Output of a DFT surrogate

When SrBe2As2 (space group Pmn21) is calculated with ML-r²SCAN + SOC, the r2SCAN+SOC band gap is 0.88 eV. When Rb3LaLu2S6 (space group C2/m) is calculated with ML-r²SCAN + SOC, the r2SCAN+SOC band gap is 2.72 eV. We ran ML-r²SCAN + SOC on C40H26Rb2O8 (space group C2/c) and found that its r2SCAN+SOC band gap is 2.91 eV. We ran ML-r²SCAN + SOC on Ga2Mg2PN5 (space group P-4b2) and found that its r2SCAN+SOC band gap is 2.45 eV. We ran ML-r²SCAN + SOC on La2RuO2Se3 (space group P222) and found that its r2SCAN+SOC band gap is 0.35 eV. When PtOCl2 (space group Pca21) is calculated with ML-r²SCAN + SOC, the r2SCAN+SOC band gap is 1.19 eV. When Ga2Ba4AgB8O18Br3 (space group P42nm) is calculated with ML-r²SCAN + SOC, the r2SCAN+SOC band gap is 3.57 eV. We ran ML-r²SCAN + SOC on CoMgCsH6 (space group P312) and found that its r2SCAN+SOC band gap is 2.29 eV. When Ba3TiTe5 (space group I4/mcm) is calculated with ML-r²SCAN + SOC, the r2SCAN+SOC band gap is 0.72 eV. We ran ML-r²SCAN + SOC on RbLiHgTe2 (space group I-4m2) and found that its r2SCAN+SOC band gap is 0.82 eV. We ran ML-r²SCAN + SOC on C18H10CrO5 (space group P-1) and found that its r2SCAN+SOC band gap is 2.21 eV. We ran ML-r²SCAN + SOC on C6H5CuBiSe (space group P212121) and found that its r2SCAN+SOC band gap is 1.47 eV.